* ZrF4 (P21/c), P on Zr's site, in the growth that favours it most: ML-r²SCAN with HSE06 band edges (remark: further charges may be stable) formation energy with Fermi level in mid gap 2.07 eV
* LiIn4AlSe8 (P-42m): ML-r²SCAN+rVV10 electron effective mass 0.203 m_e